Estimated by a model fitted to DFT

We ran ML-HSE06 on one I atom in place of a host C atom as a nearest neighbour of substitutional Ga on the Si site in 4H-SiC (P63mc) and found that its defect-pair binding energy for Ga_Si(-1) + I_C(0) → Ga_Si–I_C(-1) is 0.7 eV.
We ran ML-estimated HSE06 on a silicon atom occupying an oxygen site next to tantalum substituting for hafnium in HfZrO4 (Pc) (an ordered alloy) and found that its energy released by the reaction Si_O(-2) + Ta_Hf(-1) → Si_O–Ta_Hf(-3) is 0.95 eV.
We ran ML-predicted HSE06 on Ga on Sb's site next to interstitial Cl in zinc-blende GaSb and found that its binding energy with pair and constituents neutral is 1.28 eV.
We ran ML-estimated HSE06 on As at a site normally held by Ga with substitutional Fe on the Ga site as its nearest neighbour in hexagonal GaN and found that its binding energy of the complex formed via As_Ga(+1) + Fe_Ga(0) → As_Ga–Fe_Ga(+1) is 0.86 eV.